Estimated by a model fitted to DFT

We ran ML-estimated HSE06 on P occupying one O site with substitutional Ge on the Hf site as its nearest neighbour in HfZrO4 [Pc] (an ordered alloy) (remark: shallow levels aren't counted) and found that its transition level for +5/+3 relative to the VBM is 2.07 eV.